Surrogate-model predictions

Calculations on Te in interstitial configuration, q = -2 in HfO2 (space group P21/c) (monoclinic) with ML-estimated HSE06 yield a diffusion barrier of 1.84 eV.